Machine-learning estimates, not calculations

{"formula": "crystalline InGaZnO4, with Ga and Zn ordered in rows", "case": "one Be atom in place of a host Zn atom and Hf occupying one Ga site side by side", "xc": "ML-HSE06", "binding energy (positive if they attract) (Be_Zn(0) + Hf_Ga(+1) → Be_Zn–Hf_Ga(+1)) [eV]": 0.18}
{"formula": "2H-WS2", "sg": "P63/mmc", "case": "Ba on W's site next to Ta on W's site", "xc": "surrogate HSE06", "complex binding energy for total charge -2 [eV]": -0.19}
{"formula": "zinc-blende GaAs", "sg": "F-43m", "case": "Be_Ga-O_i complex", "xc": "ML-estimated HSE06", "fixed-charge binding energy (q = -1) [eV]": 0.35}
{"formula": "monoclinic HfO2", "case": "As_Hf substitutional defect in the first coordination shell of the Li-on-Hf substitution", "xc": "ML-HSE06", "neutral binding energy [eV]": 3.3}
{"formula": "Si", "case": "defect pair of a vanadium interstitial defect and an Al substitutional", "xc": "ML-estimated HSE06 hybrid DFT", "binding energy (positive if they attract) (Al_Si(-1) + vanadium_i(+2) + h⁺ → Al_Si–vanadium_i(+2)) [eV]": 1.19}
{"formula": "rutile SnO2", "case": "Ba_Sn-La_Sn complex", "xc": "surrogate HSE06", "association energy for Ba_Sn(0) + La_Sn(0) → Ba_Sn–La_Sn(0) [eV]": 1.2}
{"formula": "tetragonal SrTiO3", "case": "As_O substitution next to a Li_i interstitial", "xc": "ML-estimated HSE06", "binding energy (positive if they attract) (As_O(+7) + Li_i(+1) → As_O–Li_i(+8)) [eV]": 0.03}
{"formula": "Si2N2O", "sg": "Cmc21", "case": "Ta on the Si site beside Cl at an O site", "xc": "ML-estimated HSE06", "complex binding energy for total charge +1 [eV]": 0.76}
{"formula": "β-Ga2O3", "case": "interstitial Cu and one Ge atom in place of a host Ga atom on neighbouring sites", "xc": "surrogate HSE06", "binding energy (positive if they attract) (between neutral defects) [eV]": 0.77}
{"formula": "tetragonal GeO2", "case": "single Cu interstitial adjacent to the Zr-on-Ge substitution", "xc": "ML-predicted HSE06", "binding energy in the neutral charge state [eV]": 0.3}
{"formula": "ZB InP", "case": "interstitial Fe next to interstitial H", "xc": "ML-HSE06", "energy lowering upon pairing, Fe_i(+1) + H_i(+1) → Fe_i–H_i(+2) [eV]": -0.13}
{"formula": "monoclinic ZrO2", "case": "Be_Zr-Sc_Zr pair", "xc": "estimated HSE06", "complex binding energy with E_F at the conduction band's bottom [eV]": -0.19}